Formula; Method; Remark; Interfacial work of separation [J/m2]
tin(100) on a wolframite-structured magnesium tungstate (−111) substrate; ML-r2SCAN+rVV10; this method failed a lab check; 0.37
bismuth(0001) on a silica(101) (α-cristobalite type) substrate; ML-r2SCAN+rVV10; this method failed a lab check; 0.19
Rh(111) on Li3PO4(010) (lithiophosphate structure); ML-r2SCAN+rVV10; this method failed a lab check; 0.77
nickel(001) on a Ti-terminated 211 MAX-structured Ti2AlN(0001) substrate; ML-r2SCAN+rVV10; this method failed a lab check; 5.79